Surrogate-model predictions

| Formula | Space group | Case | Functional | Binding energy (Fermi level at the conduction band's bottom) [eV] |
|---|---|---|---|---|
| β-Ga2O3 | C2/m | N atom at an interstitial site beside a Zn atom occupying a Ga site | estimated HSE06 | -0.31 |